{"formula": "monoclinic In4LiP3SeS", "sg": "Cm", "xc": "ML-r²SCAN+rVV10", "predicted E_gap [eV]": 1.29}
{"formula": "rhombohedral ordered Cs0.5Rb0.5Tl5Te8", "sg": "R3m", "xc": "ML-r²SCAN+rVV10", "predicted E_gap [eV]": 0.27}